Surrogate-model predictions

With ML-predicted r2SCAN+rVV10, we obtain for Cu2MgSiS4(010) [Pmn21] deposited on Cu3AsS4(010) [Pmn21] a W_sep of 0.8 J/m^2. With ML-predicted r2SCAN+rVV10, we obtain for hafnium digermanide (021) [Cmcm] deposited on niobium digermanide (0001) [P6222] a W_sep of 2.2 J/m^2.